{"compound": "junction between InxGa1−xAs (x = 0.25) and GaAs1−xPx (x = 0.625) grown on GaAs(001)", "method": "ML-HSE06 with spin–orbit coupling", "remark": "this method failed a lab check", "CBM of GaAs0.375P0.625 relative to In0.25Ga0.75As [eV]": 0.46}
{"compound": "junction between InxGa1−xAs (x = 0.25) and GaAs1−xSbx (x = 0.0625) grown on In0.4375Al0.5625As(001)", "method": "ML-HSE06 with spin–orbit coupling", "remark": "this method failed a lab check", "CBM of GaAs0.9375Sb0.0625 relative to In0.25Ga0.75As [eV]": 0.13}
{"compound": "junction between InxGa1−xAs (x = 0.5625) and In0.75Al0.25As0.125P0.875 grown on InP(001)", "method": "ML-HSE06 with spin–orbit coupling", "remark": "this method failed a lab check", "CBM of In0.75Al0.25As0.125P0.875 relative to In0.5625Ga0.4375As [eV]": 0.60}
{"compound": "In0.375Al0.625As0.4375Sb0.5625/In0.875Ga0.125As on InAs(001)", "method": "ML-HSE06 with spin–orbit coupling", "remark": "this method failed a lab check", "CBM of In0.875Ga0.125As relative to In0.375Al0.625As0.4375Sb0.5625 [eV]": -1.08}
{"compound": "Al0.5Ga0.5As/In0.0625Al0.9375As0.1875P0.8125 on In0.25Al0.75P(001)", "method": "ML-HSE06 with spin–orbit coupling", "remark": "this method failed a lab check", "CBM of In0.0625Al0.9375As0.1875P0.8125 relative to Al0.5Ga0.5As [eV]": -0.46}
{"compound": "junction between Si1−xSnx (x = 0.0625) and InxAl1−xP (x = 0.5) grown on Si0.875Sn0.125(001)", "method": "ML-HSE06 with spin–orbit coupling", "remark": "this method failed a lab check", "CBM of In0.5Al0.5P relative to Si0.9375Sn0.0625 [eV]": 0.47}
{"compound": "junction between ZnSe and Al0.1875Ga0.8125As0.875P0.125 grown on GaAs(001)", "method": "ML-HSE06 with spin–orbit coupling", "remark": "this method failed a lab check", "CBM of Al0.1875Ga0.8125As0.875P0.125 relative to ZnSe [eV]": 0.11}
{"compound": "junction between InP and In0.5Al0.3125Ga0.1875As grown on InP(110)", "method": "ML-HSE06 with spin–orbit coupling", "remark": "this method failed a lab check", "CBM of In0.5Al0.3125Ga0.1875As relative to InP [eV]": 0.01}
{"compound": "AlAs0.3125P0.5625Sb0.125/Al0.5625Ga0.4375P on InP(001)", "method": "ML-HSE06 with spin–orbit coupling", "remark": "this method failed a lab check", "CBM of Al0.5625Ga0.4375P relative to AlAs0.3125P0.5625Sb0.125 [eV]": -0.03}
{"compound": "junction between InxGa1−xAs (x = 0.4375) and AlxGa1−xAs (x = 0.375) grown on GaAs(001)", "method": "ML-HSE06 with spin–orbit coupling", "remark": "this method failed a lab check", "CBM of Al0.375Ga0.625As relative to In0.4375Ga0.5625As [eV]": 0.65}
{"compound": "junction between In0.5625Ga0.4375As0.25P0.75 and InAs1−xPx (x = 0.75) grown on InP(001)", "method": "ML-HSE06 with spin–orbit coupling", "remark": "this method failed a lab check", "CBM of InAs0.25P0.75 relative to In0.5625Ga0.4375As0.25P0.75 [eV]": -0.15}
{"compound": "junction between GaAs1−xSbx (x = 0.625) and Cd0.375Mg0.625S0.625Se0.375 grown on InP(110)", "method": "ML-HSE06 with spin–orbit coupling", "remark": "this method failed a lab check", "CBM of Cd0.375Mg0.625S0.625Se0.375 relative to GaAs0.375Sb0.625 [eV]": -0.06}
{"compound": "junction between InxGa1−xAs (x = 0.3125) and AlAs1−xSbx (x = 0.9375) grown on In0.75Al0.25P(001)", "method": "ML-HSE06 with spin–orbit coupling", "remark": "this method failed a lab check", "CBM of AlAs0.0625Sb0.9375 relative to In0.3125Ga0.6875As [eV]": 0.61}
{"compound": "junction between In0.3125Ga0.6875As0.25Sb0.75 and AlxGa1−xSb (x = 0.1875) grown on InP(001)", "method": "ML-HSE06 with spin–orbit coupling", "remark": "this method failed a lab check", "CBM of Al0.1875Ga0.8125Sb relative to In0.3125Ga0.6875As0.25Sb0.75 [eV]": 0.39}
{"compound": "junction between GaAs1−xPx (x = 0.4375) and In0.1875Al0.8125As0.75Sb0.25 grown on GaAs(001)", "method": "ML-HSE06 with spin–orbit coupling", "remark": "this method failed a lab check", "CBM of In0.1875Al0.8125As0.75Sb0.25 relative to GaAs0.5625P0.4375 [eV]": -0.18}
{"compound": "junction between ZnS1−xSex (x = 0.75) and In0.4375Al0.5625As0.5P0.5 grown on GaAs0.625P0.375(110)", "method": "ML-HSE06 with spin–orbit coupling", "remark": "this method failed a lab check", "CBM of In0.4375Al0.5625As0.5P0.5 relative to ZnS0.25Se0.75 [eV]": -0.12}